Machine-learning estimates, not calculations

formula; space group; system; method; result
2H-AlN; -; (Sn_Al + Ag_Al) complex; ML-predicted HSE06; E_bind for (Ag_Al-Sn_Al)• from Ag_Al× + Sn_Al• (positive means attraction) 0.18 eV
C; Fd-3m; As on C's site next to interstitial Na; ML-HSE06; E_bind for (As_C-Naᵢ)•• from As_C• + Naᵢ• (positive means attraction) -1.29 eV
zinc-blende GaP; F4̄3m, no. 216; (K_Ga + Ge_Ga) complex; ML-HSE06; E_bind for Fermi energy at the conduction band edge (positive means attraction) 0.76 eV
monoclinic HfO₂; P2₁/c, no. 14; (Hᵢ + Mn_Hf) complex; surrogate HSE06; E_bind for (Mn_Hf-Hᵢ)′ from Mn_Hf′′ + Hᵢ• (positive means attraction) 1.04 eV
diamond cubic Si; -; (Zn_Si + F_Si) complex; estimated HSE06; E_bind for Fermi energy at mid-gap (positive means attraction) 3.07 eV
4H-SiC; -; (Niᵢ + Ag_Si) complex; ML-predicted HSE06; E_bind for Fermi energy at mid-gap (positive means attraction) 1.65 eV
monoclinic ZrO₂; P2₁/c, no. 14; (Crᵢ + Ti_Zr) complex; ML-estimated HSE06; E_bind for (Ti_Zr-Crᵢ)′′ from Ti_Zr′ + Crᵢ′ (positive means attraction) 0.43 eV
bixbyite In₂O₃; Ia3̄, no. 206; (Fᵢ + Sc_In) complex; ML-HSE06; E_bind for neutral pair from neutral constituents (positive means attraction) 0.42 eV
θ-Al2O3; C2/m; W on Al's site next to interstitial Na; surrogate HSE06; E_bind for (W_Al-Naᵢ)••• from W_Al•• + Naᵢ• (positive means attraction) -0.91 eV
wurtzite GaN; P6₃mc, no. 186; (v_N + Lu_Ga) complex; ML-HSE06; E_bind for (Lu_Ga-v_N)••• from Lu_Ga× + v_N••• (positive means attraction) 0.27 eV
zinc-blende SiGe; -; (Beᵢ + v_Si) complex, ordered arrangement of the alloy atoms; ML-predicted HSE06; E_bind for neutral pair from neutral constituents (positive means attraction) 2.12 eV
diamond-cubic Ge; -; (S_Ge + Co_Ge) complex; ML-estimated HSE06; E_bind for neutral pair from neutral constituents (positive means attraction) 1.05 eV